Surrogate-model predictions

Within ML-r2SCAN+rVV10, I4/m Ti4O5(101) on I-42d CuBS2(101) (remark: this method failed a lab check: work of separation) is found to have a work of separation per unit area of 2.4 J/m2. the hexagonal Zr(10-10)/orthorhombic MgTi2O5(110) interface was studied in ML-r2SCAN+rVV10 (remark: this method failed a lab check: work of separation), where its work of separation per unit area equals 2.8 J/m2.